Machine-learning estimates, not calculations

1. Pm-3m Ti3AlN(100) on P-6m2 WC(10-10): ML-estimated r2SCAN+rVV10 work of separation 5.2 J/m²
2. LaMg<sub>3</sub>(100) [Fm-3m]/Cu(100) [Fm-3m] interface: ML-estimated r2SCAN+rVV10 work of separation 2.3 J/m²
3. Zr<sub>2</sub>Ni(101) [I4/mcm]/Pd<sub>3</sub>Te<sub>2</sub>(110) [Cmcm] interface: ML-estimated r2SCAN+rVV10 work of separation 3.8 J/m²
4. Ge(100) [Fd-3m]/MnTe(10-10) [P6<sub>3</sub>/mmc] interface: ML-estimated r2SCAN+rVV10 work of separation 0.9 J/m²
5. Fm-3m Au(110) on Fddd Ag2SeO4(011): ML-estimated r2SCAN+rVV10 (remark: this method failed a lab check: work of separation) work of separation 1.2 J/m²
6. Cu(111) [Fm-3m]/ZnTiO<sub>3</sub>(0001) [R-3] interface: ML-estimated r2SCAN+rVV10 (remark: this method failed a lab check: work of separation) work of separation 1.1 J/m²
7. SrMg(100) [Pm-3m]/KPrS<sub>2</sub>(10-14) [R-3m] interface: ML-estimated r2SCAN+rVV10 (remark: this method failed a lab check: work of separation) work of separation 0.8 J/m²
8. Ti(0001) [P6<sub>3</sub>/mmc]/InTaO<sub>4</sub>(110) [P2/c] interface: ML-estimated r2SCAN+rVV10 (remark: this method failed a lab check: work of separation) work of separation 3.5 J/m²
9. Ru(0001) [P6<sub>3</sub>/mmc]/Pt<sub>2</sub>Si<sub>3</sub>(0001) [P6<sub>3</sub>/mmc] interface: ML-estimated r2SCAN+rVV10 work of separation 3.7 J/m²
10. Sb(0001)/baddeleyite-structured ZrO<sub>2</sub>(−111) interface: ML-estimated r2SCAN+rVV10 (remark: this method failed a lab check: a work of adhesion's change between two substrates) work of separation 0.4 J/m²
11. R-3 NaBiO3(0001) on I4122 CdAs2(100): ML-estimated r2SCAN+rVV10 work of separation 0.9 J/m²
12. P63/mmc Zr(10-11) on R-3c Ni3C(11-23): ML-estimated r2SCAN+rVV10 work of separation 5 J/m²
13. TiSi(110) [Pnma]/BiVO<sub>4</sub>(010) [C2/c] interface: ML-estimated r2SCAN+rVV10 (remark: this method failed a lab check: work of separation) work of separation 1.5 J/m²
14. NiGe(011) [Pnma]/Co(10-10) [P6<sub>3</sub>/mmc] interface: ML-estimated r2SCAN+rVV10 work of separation 2.9 J/m²
15. PtGe<sub>2</sub>(110) [Pnnm]/Ni<sub>3</sub>P(100) [I-4] interface: ML-estimated r2SCAN+rVV10 work of separation 2.6 J/m²
16. Fm-3m Al(110) on P212121 BaSiO3(001): ML-estimated r2SCAN+rVV10 (remark: this method failed a lab check: work of separation) work of separation 0.8 J/m²